Approximate values from a learned model for real and hypothetical materials.

compound & theory & remark & n-type SBH [eV] \\
\hline
monolayer HfS2 on Mo(110) & ML-r2SCAN+rVV10 with HSE06 band edges & this method failed a lab check & 0.41 \\
monolayer BiOCl on Fe(110) & ML-r2SCAN+rVV10 with HSE06 band edges & this method failed a lab check & -0.40 \\
monolayer MoSe2 on ZrTe2 & ML-r2SCAN+rVV10 with HSE06 band edges & this method failed a lab check & 1.16 \\
monolayer HfSe2 on Ti3C2Cl2 & ML-r2SCAN+rVV10 with HSE06 band edges & this method failed a lab check & 0.23 \\
nickel (111)–1L tin monosulfide interface & ML-r2SCAN+rVV10 with HSE06 band edges & this method failed a lab check & 0.77 \\
zirconium carbide (100)–1L bismuth telluride interface & ML-r2SCAN+rVV10 with HSE06 band edges & this method failed a lab check & -0.75 \\
niobium nitride (100)–1L tungsten disulfide interface & ML-r2SCAN+rVV10 with HSE06 band edges & this method failed a lab check & 0.24 \\
monolayer SnSe2 on Ir(111) & ML-r2SCAN+rVV10 with HSE06 band edges & this method failed a lab check & 0.11 \\
monolayer arsenene on TiSe2 & ML-r2SCAN+rVV10 with HSE06 band edges & this method failed a lab check & 1.67 \\
palladium (110)–1L gallium(II) sulfide interface & ML-r2SCAN+rVV10 with HSE06 band edges & this method failed a lab check & 1.11 \\
arsenic (01$\bar{1}$2)–1L hafnium disulfide interface & ML-r2SCAN+rVV10 with HSE06 band edges & this method failed a lab check & 0.25 \\
nickel monoaluminide (110)–1L gallium selenide interface & ML-r2SCAN+rVV10 with HSE06 band edges & this method failed a lab check & 1.03 \\